At the ML-HSE06+SOC level, an Al0.4375Ga0.5625P0.8125Sb0.1875/AlAs heterostructure on InAs(001) (remark: this method failed a lab check) shows an electron barrier from the first layer into the second of 0.2 eV.